Estimates for ideal, clean interfaces

Within surrogate r2SCAN+rVV10, orthorhombic Li2PdO2 (001) grown on trigonal Mg3Nb6O11 (10-10) is found to have a work of separation of 1.39 J m-2.
I-43d Sc4C3(100) on F-43m BeSe(100) was studied in surrogate r2SCAN+rVV10, where its work of separation equals 2.41 J m-2.
Within surrogate r2SCAN+rVV10, hexagonal Mg (0001) grown on cubic TaC (100) is found to have a work of separation of 1.42 J m-2.
the HfSi (111)/Cu3Au (111) interface was studied in surrogate r2SCAN+rVV10 (remark: this method has passed no lab check, and failed one on pairs that react), where its work of separation equals 2.82 J m-2.
Within surrogate r2SCAN+rVV10, cubic LaZn (111) grown on rhombohedral SmSI (0001) (remark: this method failed a lab check: work of separation) is found to have a work of separation of 0.95 J m-2.
tetragonal TiAl3 (112) grown on cubic ZrC (100) was studied in surrogate r2SCAN+rVV10, where its work of separation equals 2.37 J m-2.
rhombohedral BiI3 (01-12) grown on trigonal La2O2S (01-11) was studied in surrogate r2SCAN+rVV10, where its work of separation equals 0.49 J m-2.
Pm-3m Sr3SnO(100) on P4/mmm CoPt(100) was studied in surrogate r2SCAN+rVV10, where its work of separation equals 2.78 J m-2.
Within surrogate r2SCAN+rVV10, perovskite NdRhO3 (100) grown on tetragonal AgAuF4 (110) is found to have a work of separation of 1.35 J m-2.
I4/mcm V5Si3(100) on P4/mcc TaTe4(100) was studied in surrogate r2SCAN+rVV10, where its work of separation equals 2.7 J m-2.
Pnma PdGe(111) on Pm-3m ScPt(110) was studied in surrogate r2SCAN+rVV10, where its work of separation equals 2.46 J m-2.
cubic TiC (100) grown on rhombohedral Bi2GeTe4 (0001) was studied in surrogate r2SCAN+rVV10 (remark: this method failed a lab check: work of separation), where its work of separation equals 0.42 J m-2.
Pm-3m TiIr3(111) on I4/mcm Mo5Ge3(101) was studied in surrogate r2SCAN+rVV10, where its work of separation equals 4.78 J m-2.
tetragonal GeO2 (100) grown on cubic CsAu (110) was studied in surrogate r2SCAN+rVV10, where its work of separation equals 0.59 J m-2.
Within surrogate r2SCAN+rVV10, cubic GaAs (100) grown on tetragonal ZnGa2Se4 (100) is found to have a work of separation of 1.01 J m-2.
P-62m Pd2Si(10-10) on F-43m ZnSe(110) was studied in surrogate r2SCAN+rVV10 (remark: this method failed a lab check: work of separation), where its work of separation equals 1.02 J m-2.
P21/c Ca3WO6(010) on P4mm BaTiO3(110) was studied in surrogate r2SCAN+rVV10, where its work of separation equals 2.42 J m-2.
B2 ErMg (110) grown on tetragonal AgInS2 (101) was studied in surrogate r2SCAN+rVV10 (remark: this method failed a lab check: work of separation), where its work of separation equals 2.39 J m-2.
pyrite-type PdSb2 (111) grown on rhombohedral RbLaSe2 (0001) was studied in surrogate r2SCAN+rVV10 (remark: this method failed a lab check: work of separation), where its work of separation equals 0.33 J m-2.
monoclinic Cu2GeSe3 (010) grown on cubic ZnSe (110) was studied in surrogate r2SCAN+rVV10, where its work of separation equals 1.08 J m-2.
the HfN (110)/Na (110) interface was studied in surrogate r2SCAN+rVV10 (remark: this method has passed no lab check, and failed one on pairs that react), where its work of separation equals 1.46 J m-2.
cation-ordered rock-salt Li3NbO4 (100) grown on orthorhombic La2TiO5 (100) was studied in surrogate r2SCAN+rVV10, where its work of separation equals 1.04 J m-2.
Within surrogate r2SCAN+rVV10, half-Heusler NbFeSb (110) grown on monoclinic AlWO4 (20-1) is found to have a work of separation of 1.12 J m-2.
Within surrogate r2SCAN+rVV10, Pm-3m YMg(110) on P6222 CrSi2(10-10) (remark: this method failed a lab check: work of separation) is found to have a work of separation of 2.98 J m-2.
Fm-3m CaF2(110) on Pmc21 ScAlN2(110) [wurtzite (10-10)] was studied in surrogate r2SCAN+rVV10, where its work of separation equals 1.38 J m-2.
antifluorite Rh2P (110) grown on cubic InSb (100) was studied in surrogate r2SCAN+rVV10 (remark: this method failed a lab check: work of separation), where its work of separation equals 1.74 J m-2.
Within surrogate r2SCAN+rVV10, cubic LaRu2 (110) grown on cubic La2O3 (110) (remark: this method failed a lab check: work of separation) is found to have a work of separation of 1.43 J m-2.
Within surrogate r2SCAN+rVV10, hexagonal GaN (10-10) grown on α-CdP2 (100) is found to have a work of separation of 1.34 J m-2.
hexagonal TaS2 (0001) grown on tetragonal AgGaS2 (101) was studied in surrogate r2SCAN+rVV10 (remark: this method failed a lab check: work of separation), where its work of separation equals 0.39 J m-2.
orthorhombic P (010) grown on trigonal Si3N4 (10-10) was studied in surrogate r2SCAN+rVV10, where its work of separation equals 0.85 J m-2.
Fm-3m Xe(111) on R-3m Ba3V2O8(0001) was studied in surrogate r2SCAN+rVV10, where its work of separation equals 0.17 J m-2.
Within surrogate r2SCAN+rVV10, tetragonal Pd4Se (100) grown on cubic TaIr3 (110) is found to have a work of separation of 4.8 J m-2.